Learned estimates of DFT results for real and hypothetical materials.

ML-r²SCAN predicts that Ca6Bi2ON (space group Fm-3m) has an energy of formation of -1.46 eV/atom.

ML-r²SCAN predicts that Pt2PdIn3 intermetallic (space group R-3m) has a shear modulus of 36.2 GPa.

an ML model of a dielectric-dependent hybrid + spin-orbit coupling gives the interface of KNbO3 with SrHfO3, strained to LSAT (001) (remark: this method failed a lab check) an electron barrier from the first layer into the second of 3.12 eV.

ML-r²SCAN+rVV10 gives amorphous Nb–As–S (24 at.% Nb, 15 at.% As and 61 at.% S) (remark: a learned potential made the glass) a formation energy of -0.55 eV/atom.

ML-r²SCAN with HSE06's shift gives amorphous SrZrTiOx (Sr:Zr:Ti = 78:11:11) (remark: a learned potential made the glass; this method failed a lab check) a predicted Tauc gap of 4.40 eV.

ML-r²SCAN with hybrid band edges gives Nb0.8Si0.2O1.6 in contact with GaN (remark: a learned potential made the glass; this method failed a lab check) an electron barrier of 0.84 eV.

ML-HSE06 with spin-orbit coupling where it matters, over all directions gives ZrGaFeAuO8 (space group P-1) a mean electron mass of 2.42 m_e.

ML-r²SCAN+rVV10 gives Au(001) on SrVO3(110) (cubic perovskite structure) (remark: this method failed a lab check) a work of separation of 0.83 J/m².

ML-HSE predicts that a (101)-oriented Ca7ZnGe8S24 surface (space group P21/m) (from the bulk band edges) has an ionization energy of 6.67 eV.

ML-r²SCAN predicts that Al16In8Ga8SbAs31 (space group Fmm2) has a shear modulus of 39.5 GPa.

ML-HSE06 + spin-orbit coupling gives In0.375Al0.625As0.625P0.375/InAs on GaSb(001) (remark: this method failed a lab check) a hole barrier from the first layer into the second of -0.15 eV.

ML-r²SCAN predicts that the (0001) face of sodium yttrium bismuth sulfide (Na4Y3BiS8) (space group R-3m) has an ionization energy of 3.57 eV.

ML-r²SCAN+rVV10 with HSE06 band edges predicts that monolayer antimonene on Cu(111) (remark: this method failed a lab check) has an electron barrier of 0.69 eV.

ML-r²SCAN+rVV10 with HSE06 band edges predicts that the hexagonal CaIn2P2(0001)/B1 LiF(100) heterojunction has a valence offset (film less substrate) of 5.89 eV.

ML-HSE06 + spin-orbit coupling predicts that the interface of In0.4375Ga0.5625As0.625P0.375 with MgSSe (31.25% Se), strained to GaAs (001) (remark: this method failed a lab check) has an electron barrier from the first layer into the second of 0.65 eV.

ML-r²SCAN+rVV10 gives the (010) surface of Zn2CdTe2S (space group Cmc21) a surface energy of 0.40 J/m2.

ML-r²SCAN+rVV10 predicts that the (10-10) face of cerium thorium oxide (CeThO4) (space group P63mc) has an ionization energy of 5.93 eV.

ML-r²SCAN predicts that Ag3SbTe3 (space group R3c) has a mean electron mass of 0.35 m_e.

ML-r²SCAN+rVV10 with HSE06 band edges gives the tetragonal BaCu2O2(100)/cubic ThO2(110) heterojunction a valence offset (film less substrate) of 1.80 eV.

ML-HSE predicts that the (13-3) surface of AgAl5S8 (space group Cc) (from the bulk band edges) has an ionization energy of 6.43 eV.

ML-r²SCAN+rVV10 with HSE06 band edges predicts that P63/mmc Tc(0001) on Fm-3m LaP(100) (remark: this method failed a lab check) has an electron barrier of -0.51 eV.

ML-r²SCAN predicts that BaSr2As2 (space group P-3m1) has a shear modulus of 15.7 GPa.

ML-HSE gives MgSr3Ti4O12 (space group Amm2) an energy of formation of -3.23 eV/atom.

ML-r²SCAN with hybrid band edges gives Al0.9Hf0.1O1.55 in contact with SiGe (remark: a learned potential made the glass; this method failed a lab check) an electron barrier of 2.14 eV.